Surrogate-model predictions

* quartz-type GeO2, interstitial Mo atoms in the +1 charge state: estimated r2SCAN migration energy 0.77 eV